compound	symmetry	case	functional	remark	result
ClHfO2	R-3m, rhombohedral	(01-18) surface	ML-r2SCAN	-	surface energy 0.3 J/m2
AlAs1−xSbx (x = 0.75)/gallium antimonide on ZnTe(001)	-	-	ML-HSE06 + spin-orbit coupling	this method failed a lab check	hole barrier from the first layer into the second -0.6 eV
Fe–Ca–P amorphous alloy (52 at.% Fe, 36 at.% Ca and 12 at.% P)	-	-	ML-r2SCAN	a learned potential made the glass; the modulus is about 15% above a fully relaxed glass's	Young's modulus 51 GPa
cadmium(0001)/lithium fluoride (110)	-	-	ML-r²SCAN+rVV10 with HSE06 band edges	-	electron barrier 5.8 eV
NaTlZnSiSe4	C2/c, monoclinic	-	ML-r2SCAN	-	mean lattice thermal conductivity with one isotope of each element at 300 K by the Boltzmann equation in r2SCAN 0.4 W/(m K)
MgMoO3	P-1, triclinic	(001) surface	ML-r2SCAN	-	ionization energy 4.0 eV
H in Au at 800 K	-	-	ML-r2SCAN	-	free energy of segregation to grain boundaries -0.1 eV
InxAl1−xP (x = 0.125)/aluminum arsenide on Al0.25Ga0.75P(110)	-	-	ML-HSE06 + spin-orbit coupling	this method failed a lab check	electron barrier from the first layer into the second -0.1 eV